Learned estimates of DFT results for known or invented materials (not simulated directly)

Crystal  Symmetry  System  Theory  Deepest defect energy level (above the VBM or below the CBM, whichever is closer) [eV]
Na₃TeF  Pm3̄m, No. 221  Hᵢ center  ML-r2SCAN+rVV10, against HSE06's band edges  1.5